Estimates, from a fitted model

Columns: ML-estimated energy gap [eV]; ML-estimated Debye temperature [kelvin]; ML-estimated enthalpy of formation [eV atom⁻¹]; ML-estimated average atomic volume [Å³]
CsBaSbS4 2.7 160 -1.24 31.5
AgSb(SeO4)2 3.0 290 -0.92 14.21
Tl0.2Na0.8AsS2 2.2 210 -0.59 24.0
ZnO0.98Cl0.02 3.3 420 -1.81 12.22
CsAgSe 1.7 140 -0.83 32.6
Ba1.9Sr0.1HoNbO6 3.8 440 -3.43 14.98
FeIO 1.8 210 -1.05 21.1
LiCl0.9Br0.1 8.5 380 -2.09 17.66
LiScSe2O6 5.5 350 -1.96 13.76
Mg2Si0.7Ge0.3 0.75 540 -0.28 21.4
Sn0.9Ge0.1Se (Pnma, no. 62) 0.9 190 -0.43 26.6
Hg3NbS4Cl 2.3 170 -0.62 24.1
TaNiS1.6O0.4 0.38 290 -1.13 15.30
BaTlAs3Se6 (Fdd2, no. 43) 1.4 160 -0.57 28.3
Rb7Na2Mn3Cl15 5.1 210 -2.04 28.5
Cs2FeSi3Se8 2.0 170 -0.87 29.5
K3Ag(SeO4)2 3.6 240 -1.34 16.19
PrSb0.08N0.92 1.1 350 -1.58 18.32
Li2Ta4O11 4.3 410 -2.99 11.37
CuGaS1O1 2.2 340 -1.14 15.23
Al1.88Yb0.12O3 (C2/m) 4.8 810 -3.48 9.27
Sn0.3Te0.35Pb0.65Se0.7 0.13 180 -0.44 29.9
C16H12CdO10S2 3.7 260 -0.40 10.96
Fe0.25Ge0.8Ti0.2S2 (C2/m, no. 12) 0.8 300 -0.65 20.0
LaZn0.85Co0.15PO 1.3 320 -2.08 17.83
MgS0.95Se0.05 (P63mc) 5.1 480 -1.73 18.45
Na2Gd4TeS9 2.2 250 -1.77 23.0
Sb1.8La0.2208Nd0.0192O2.96 (Pnma, no. 62) 3.2 290 -1.76 16.68
LiGd0.8Ce0.2Cl4 4.9 240 -2.46 23.3
AgGa0.47In0.53Te2 1.1 170 -0.30 31.2
Ca2MnGe1.98Si0.02Se6O 2.4 210 -1.23 24.6
Ba2BiBr3O2 3.3 160 -2.22 27.6